Learned estimates of DFT results.

Cu2Al2TeS3 in C2, (001) surface by ML-r2SCAN+rVV10 => surface energy 0.60 J/m2
(100)-oriented KSnBr2F surface in No. 11 by ML-r2SCAN => surface energy 0.09 J/m2
(10-11)-oriented Pd3GaAl2 surface in No. 194 by ML-r2SCAN => surface energy 1.49 J/m2
(001)-oriented La4AsP2Se surface in No. 10 by ML-r2SCAN+rVV10 => surface energy 1.34 J/m2
Zr4CuSn in P4/mcc, (102) surface by ML-r2SCAN => surface energy 1.73 J/m2
(103)-oriented Zr4Cu3As8 surface in No. 111 by ML-r2SCAN => surface energy 1.05 J/m2
(111)-oriented Mg3Rh4Si surface in No. 139 by ML-r2SCAN => surface energy 2.02 J/m2
ScY2Sb in P42/mmc, (212) surface by ML-r2SCAN+rVV10 => surface energy 1.15 J/m2
(010)-oriented Sr2VO4Br surface in No. 57 by ML-r2SCAN => surface energy 0.50 J/m2
(01-11)-oriented CsCa2NH2 surface in No. 164 by ML-r2SCAN+rVV10 => surface energy 0.37 J/m2
GaAuSe2 in R-3m, (01-12) surface by ML-r2SCAN+U => surface energy 0.18 J/m2
(111)-oriented MoFe2Pt8 surface in No. 12 by ML-r2SCAN => surface energy 2.11 J/m2
(100)-oriented Sb2O5 surface in No. 135 by ML-r2SCAN => surface energy 0.97 J/m2
(111)-oriented Er2CuAl surface in No. 225 by ML-r2SCAN+rVV10 => surface energy 1.53 J/m2
ZnSiAsP in P3m1, (01-12) surface by ML-r2SCAN+rVV10 => surface energy 0.89 J/m2
(010)-oriented KMg2InS4 surface in No. 31 by ML-r2SCAN+rVV10 => surface energy 0.42 J/m2